* Cu2Ga9InNbPb2 (P-4): ML-r2SCAN width of hyperbolic range 0.000 eV